Update: Ga0.8Y0.2N ML-estimated elastic constant C44 is 74 GPa.